Fm-3m AgBr(100) on I-4 ZnGa2Te4(100)
functional: ML-r2SCAN+rVV10 with HSE06 band edges
valence band offset (film relative to the substrate): 0.1 eV

YMg2Ga [P4/mmm]
functional: ML-DFT-PBEsol
bulk resistivity at room temperature: 16 μΩ cm

TiFeAl2 [F-43m]
functional: ML-DFT-r2SCAN
plasma frequency ω_p: 1.2 eV

Sr3B2P4 [P212121], at 300 K
functional: ML-DFT-r2SCAN
lattice thermal conductivity without isotope scattering: 1.5 W/mK

VSnMoTe6 [I2_13]
functional: ML-r2SCAN+rVV10
predicted bandgap energy: 0.0 eV

(001)-oriented PdIr surface [Pmmn]
functional: ML-RPBE
RPBE adsorption energy of OH: 0.6 eV

Ca2MoO4 [Fd-3m]
functional: ML-DFT-r2SCAN
modulus of rigidity: 41 GPa

La2GeTe4 [P-4m2]
functional: ML-r2SCAN+rVV10
plasma frequency ω_p: 3.4 eV